Surrogate-model predictions

[ML-predicted r²SCAN+rVV10] tetragonal FeNi (101) deposited on tetragonal tellurium dioxide (101) (remark: this method failed a lab check: work of separation): interfacial work of separation = 1.87 J/m²